# Properties predicted by machine learning for real and hypothetical materials (not calculations)

Ag$_{3}$K$_{3}$As$_{2}$ in R-3m, no. 166, As-site C (C$_{As}$) by ML-r2SCAN+rVV10 with HSE06 band edges (remark: further charges may be stable) => (0/−) level's depth below the conduction band minimum 0.61 eV
Zr$_{8}$GaPb$_{7}$O$_{24}$ in P1, no. 1 by ML-DFT (r2SCAN) => cohesive energy per atom 6.14 eV per atom
W$_{2}$Ta$_{8}$ZrC$_{2}$N$_{9}$ in C2, no. 5 by ML-DFT (r2SCAN) => magnetization M 0.000 μB per atom
Nb$_{2}$CoMg$_{2}$O$_{8}$ in C2/c, no. 15 by ML-r2SCAN+U shifted to the HSE06 gap => E$_{onset}$ (direct absorption, α = 10/μm) 4.69 eV
Sr$_{2}$LaP$_{3}$O$_{11}$ in P2$_{1}$/c, no. 14, (011) surface, from the bulk band edges by ML-hybrid DFT (HSE06) => CBM depth below vacuum 0.59 eV
AlAgP$_{2}$Se$_{6}$ in C2, no. 5, at T = 300 K by ML-DFT (r2SCAN) => κ$_{lat}$ 0.75 W/m-K
Mg3Zn2TeP2O12 in Cmc21 by ML-DFT (r2SCAN) => non-SOC r2SCAN band gap 3.82 eV
ordered Ba$_{0.5}$Sr$_{0.5}$O$_{2}$ in C2/m, no. 12 by ML-r2SCAN shifted to the HSE06 gap => Δn at 589 nm 0.138
Au$_{8}$Ag$_{4}$Fe$_{2}$Al$_{5}$ in Cm, no. 8 by ML-DFT (PBEsol) => magnetization M 0.001 μB per atom
Au$_{5}$HfSc$_{4}$ in P4/mmm, no. 123 by ML-DFT (r2SCAN) => mean atomic volume 19.3 Å³ per atom
EuTaO4 in I41/amd by ML-DFT (r2SCAN) => F$_{vib}$ including zero-point energy at 1000 K -254 meV per atom
Cs6Ra3Nb2P4O21 in Pna21 by ML-DFT (r2SCAN) => electron density-of-states effective mass 5.7 mₑ
Pt$_{2}$K$_{3}$RbAs$_{2}$ in Pm, no. 6 by ML-r2SCAN+rVV10 => spin-orbit-corrected formation energy per atom -0.56 eV per atom
ReTl$_{2}$I$_{2}$Br$_{4}$ in Pbcm, no. 57 by ML-r2SCAN+rVV10 => splitting between the top valence band and the next same-spin band 0.004 eV
La7Se10 in I-4 by ML-r2SCAN+rVV10 => F$_{vib}$ including zero-point energy at 1000 K -478 meV per atom
SnGa$_{3}$K$_{3}$S$_{8}$ in R-3m, no. 166 by ML-r2SCAN+rVV10 shifted to the HSE06 gap => predicted absorption onset relative to the band gap 0.577 eV
VH$_{2}$(110) [Fm-3m] on top of TiNiSn(110) [F-43m] by ML-r2SCAN+rVV10 => d$_{min}$ (film–substrate) 1.82 Å
ordered Ga$_{0.75}$Al$_{0.25}$P in I-42m, no. 121, Al-site Mn (Mn$_{Al}$) by ML-r2SCAN, against HSE06's band edges => ionisation energy of the defect's deepest level with respect to the closer band edge 0.64 eV
glassy hafnium-zirconium-phosphorus (15 at.% Hf, 5 at.% Zr and 80 at.% P) by ML-DFT (r2SCAN) (remark: a learned potential made the glass) => average CN 5.6
Bi(0001) [R-3m] on top of Sr$_{2}$Nb$_{5}$O$_{9}$(001) [P4/mmm] by ML-r2SCAN+rVV10 => d$_{min}$ (film–substrate) 3.25 Å
Ru$_{2}$IrNiCo$_{3}$Sc$_{3}$ in Cmmm, no. 65 by ML-DFT (r2SCAN) => luminous transmittance T$_{lum}$ for a 10 nm thin film 18.4 %
ScRu2P in Fmm2 by ML-DFT (r2SCAN) => single-crystal elastic constant C11 317 GPa
BiSnO4 in I-42m by ML-r2SCAN+rVV10 => cohesive energy per atom 4.25 eV per atom
AlK$_{2}$NaO$_{3}$ in C2/m, no. 12 by ML-r2SCAN shifted to the HSE06 gap => η$_{max}$ of an ideal 0.5 μm thick solar cell (direct transitions only) 0.0 %
Pd$_{3}$Ir$_{2}$SnIn$_{3}$Sr$_{4}$ in Cmmm, no. 65 by ML-DFT (r2SCAN) => interband contribution to ε$_{2}$ at 0.75 eV 38.0
RhSr$_{3}$KO$_{6}$ in Cm, no. 8 by ML-DFT (r2SCAN) => m$_{h}$* (∥ c) 8.2 mₑ
ScYSi$_{2}$ in P4/mmm, no. 123 by ML-DFT (r2SCAN) => B/G 1.56
AlOF in P2$_{1}$/c, no. 14 by ML-r2SCAN + SOC => conduction band spin splitting parameter α$_{c}$ 0.0000 eV Å
Ru$_{2}$YIr in P4/mmm, no. 123 by ML-DFT (r2SCAN) => cohesive energy per atom 6.18 eV per atom
CuAlS$_{2}$(101) [I-42d] contacted by CoSi$_{2}$(111) [Fm-3m] by ML-r2SCAN+rVV10 with HSE06 band edges (remark: this method failed a lab check) => Schottky barrier height for holes 1.46 eV
Ga$_{6}$Sr$_{2}$O$_{11}$ in Pnnm, no. 58 by ML-DFT (r2SCAN) => band gap pressure coefficient 39 meV/GPa
Sc6Zn2Ag3Pd in P4/mmm by ML-DFT (r2SCAN) => square root of the mean-square Fermi velocity 4.70 ×10⁵ m/s